{"compound": "monoclinic Nd₃Si₂O₈I", "space_group": "#15", "system": "(001) slab, from the bulk band edges", "method": "ML-DFT-r2SCAN", "remark": "4f levels left out", "electron affinity [eV]": 1.84}
{"compound": "trigonal CeCrSbO₆", "space_group": "#163", "system": "(10-10) slab, from the bulk band edges", "method": "ML-DFT-HSE06", "electron affinity [eV]": 4.35}
{"compound": "cubic CaS (calcium sulfide)", "space_group": "#225", "system": "(110) slab, from the bulk band edges", "method": "ML-DFT-HSE06", "electron affinity [eV]": 2.04}
{"compound": "LiAlSe2", "space_group": "I-42d", "system": "(110) surface, from the bulk band edges", "method": "ML-DFT-HSE06", "electron affinity [eV]": 2.92}
{"compound": "Cs4SBr2", "space_group": "I4/mmm", "system": "(101) surface, from the bulk band edges", "method": "ML-DFT-HSE06", "electron affinity [eV]": 0.62}
{"compound": "triclinic K₂Al₂O(PO₄)₂", "space_group": "#2", "system": "(001) slab, from the bulk band edges", "method": "ML-DFT-r2SCAN", "electron affinity [eV]": 1.19}
{"compound": "rhombohedral Li₂MnSiSe₄", "space_group": "#146", "system": "(21-31) slab, from the bulk band edges", "method": "ML-DFT-HSE06", "electron affinity [eV]": 3.19}
{"compound": "Ba2As2O7", "space_group": "C2/m", "system": "(110) surface, from the bulk band edges", "method": "ML-DFT-HSE06", "electron affinity [eV]": 1.18}
{"compound": "tetragonal NiGeSe₂", "space_group": "#122", "system": "(101) slab, from the bulk band edges", "method": "ML-DFT-HSE06", "electron affinity [eV]": 4.28}
{"compound": "orthorhombic CaWON₂", "space_group": "#33", "system": "(010) slab, from the bulk band edges", "method": "ML-DFT-HSE06", "electron affinity [eV]": 3.27}
{"compound": "monoclinic BaSrCa₂S₄ (barium strontium calcium sulfide)", "space_group": "#10", "system": "(111) slab, from the bulk band edges", "method": "ML-DFT-HSE06", "electron affinity [eV]": 1.97}
{"compound": "orthorhombic HfSnGeS₄", "space_group": "#62", "system": "(210) slab, from the bulk band edges", "method": "ML-DFT-HSE06", "electron affinity [eV]": 4.08}
{"compound": "tetragonal Al₄C₂TeS", "space_group": "#82", "system": "(210) slab, from the bulk band edges", "method": "ML-DFT-r2SCAN", "electron affinity [eV]": 4.13}
{"compound": "orthorhombic La₂HfO₂S₃", "space_group": "#62", "system": "(011) slab, from the bulk band edges", "method": "ML-DFT-HSE06", "electron affinity [eV]": 2.94}
{"compound": "monoclinic KPrPdO₃ (potassium praseodymium palladium oxide)", "space_group": "#12", "system": "(001) slab, from the bulk band edges", "method": "ML-DFT-r2SCAN", "remark": "4f levels left out", "electron affinity [eV]": 1.62}
{"compound": "CaY2HfSe6", "space_group": "R-3", "system": "(01-12) surface, from the bulk band edges", "method": "ML-DFT-HSE06", "electron affinity [eV]": 3.51}